Estimates for ideal, clean interfaces

* CuGaO2(01-12) (R-3m) with an AgGaTe2(110) (I-42d) overlayer: ML-estimated r2SCAN+rVV10 ideal work of separation 0.66 J/m²
* ScAs(100) (Fm-3m) with a RuB2(001) (Pmmn) overlayer: ML-estimated r2SCAN+rVV10 ideal work of separation 2.64 J/m²
* P63/mmc Ti2GaC(0001) on Pnma YAlO3(110): ML-estimated r2SCAN+rVV10 (remark: this method failed a lab check: work of separation) ideal work of separation 2.52 J/m²
* NbAs(101) (I41md) with a Nd(0001) (P63/mmc) overlayer: ML-estimated r2SCAN+rVV10 ideal work of separation 3.13 J/m²